Rough figures, taken from calculations and perturbed at random.

Approximate HSE | a H interstitial neighboring a substitutional Si impurity at the Hf site (H(i)–Si(Hf)) in baddeleyite-type hafnium oxide | binding energy (positive = bound) for neutral defects | about 1.69 eV
For a system consisting of LaAlO3/NaTaO3 grown on NaTaO3(001), the approximate dielectric-dependent hybrid + spin-orbit coupling valence-band offset (first layer minus the second layer) is 0.4 eV.
This section concerns a substitutional Zr impurity at the Ga site neighboring a substitutional Li impurity at the Ga site (Zr(Ga)–Li(Ga)) in beta-gallium oxide (C2/m), whose binding energy (positive = bound) for Fermi level in the middle of the gap in approximate HSE is 0.8 eV.
Turning to Fd-3m C(110) covered by Fd-3m Ti2C(110) (remark: this method failed a lab check: a barrier's change between two metals on one substrate), the approximate r2SCAN+rVV10 with HSE06 band edges hole Schottky barrier amounts to about 0.93 eV.
Note on vacancy-mediated Cu diffusion on the Au sublattice in fcc gold: highest transition state energy for dopant hopping with approximate r²SCAN is 0.16 eV.
Method: approximate r2SCAN+rVV10; property: work of separation (WoS); structure: R-3m Ba3Nb2O8(01-12) on P-3m1 Pr2O2S(01-11); value: 0.7 J/m2.
